Estimates, from a fitted model

Columns: ML-estimated band gap energy [eV]; ML-estimated linear thermal expansion coefficient [10⁻⁶/K]; ML-estimated bulk modulus [gigapascals]
Ba<sub>2.94</sub>Mg<sub>0.06</sub>O<sub>4</sub> 2.95, 16, 69
Tl<sub>2</sub>HgSe<sub>4</sub> 1.04, 15, 28.1
Y<sub>0.97</sub>Tm<sub>0.03</sub>Se<sub>2</sub> 0.90, 15, 77
Sr<sub>0.5</sub>SnBa<sub>1.5</sub>O<sub>4</sub> 4.14, 10, 120
NaEuSnS<sub>4</sub> 1.65, 15, 35.9
NaY(PS<sub>3</sub>)<sub>2</sub> 2.85, 18, 33.8
Bi<sub>2</sub>Te<sub>0.63</sub>Se<sub>2.37</sub> 0.27, 15, 41.7
Cd<sub>0.56</sub>Zn<sub>0.44</sub>S 2.83, 5.6, 67
BaDy<sub>2</sub>Sr<sub>0.1</sub>Pd<sub>0.9</sub>O<sub>5</sub> 2.47, 10, 141
KBi2.9Ga0.1S5 1.20, 21, 29.7
BaHgGeTe<sub>4</sub> 1.20, 17, 23.0
AgBe0.1Mg0.9P 0.94, 17, 75
Te<sub>0.94</sub>Se<sub>0.06</sub> 0.38, 27, 20.3
Bi<sub>0.8</sub>La<sub>0.2</sub>VO<sub>4</sub> (I4<sub>1</sub>/amd) 2.71, 7.7, 85
Rb2Sn2Cd3S8 2.56, 16, 22.4
H<sub>4</sub>Cl<sub>3</sub>CN 5.22, 35, 9.3